{"compound": "Er3Si5 on AlGaN2(10-10)", "method": "ML-r²SCAN", "interfacial energy per unit area (γ_int) [J/m²]": 0.23}
{"compound": "interface between YAs and CdS(000-1)", "method": "ML-r²SCAN", "interfacial energy per unit area (γ_int) [J/m²]": -0.91}
{"compound": "interface between V3Sn and N-terminated diamond(100)", "method": "ML-r²SCAN", "interfacial energy per unit area (γ_int) [J/m²]": 2.07}
{"compound": "interface between Ca5Si3 and InGaP2(001)", "method": "ML-r²SCAN", "interfacial energy per unit area (γ_int) [J/m²]": -0.91}
{"compound": "VN on CdZnTe2(110)", "method": "ML-r²SCAN", "interfacial energy per unit area (γ_int) [J/m²]": 0.91}
{"compound": "Nb3Ge on Ge(111)", "method": "ML-r²SCAN", "interfacial energy per unit area (γ_int) [J/m²]": 0.63}
{"compound": "W on O-terminated diamond(111)", "method": "ML-r²SCAN", "interfacial energy per unit area (γ_int) [J/m²]": -3.36}
{"compound": "HfMo2 on GaN(0001)", "method": "ML-r²SCAN", "interfacial energy per unit area (γ_int) [J/m²]": -1.44}
{"compound": "interface between Mo5Si3 and Ge(100)", "method": "ML-r²SCAN", "interfacial energy per unit area (γ_int) [J/m²]": 1.53}
{"compound": "interface between PdCu3 and CdTe(001)", "method": "ML-r²SCAN", "interfacial energy per unit area (γ_int) [J/m²]": 0.77}
{"compound": "interface between Tl and CdZnTe2(110)", "method": "ML-r²SCAN", "interfacial energy per unit area (γ_int) [J/m²]": 0.16}
{"compound": "interface between LaGe and InGaP2(001)", "method": "ML-r²SCAN", "interfacial energy per unit area (γ_int) [J/m²]": -0.73}
{"compound": "interface between RhGa and diamond(100)", "method": "ML-r²SCAN", "interfacial energy per unit area (γ_int) [J/m²]": 4.22}
{"compound": "ScGa3 on BAs(001)", "method": "ML-r²SCAN", "interfacial energy per unit area (γ_int) [J/m²]": 0.45}
{"compound": "interface between Nb2Se3 and ZnO(000-1)", "method": "ML-r²SCAN", "interfacial energy per unit area (γ_int) [J/m²]": 0.26}
{"compound": "interface between PtTe2 and 3C-SiC(100)", "method": "ML-r²SCAN", "interfacial energy per unit area (γ_int) [J/m²]": 1.45}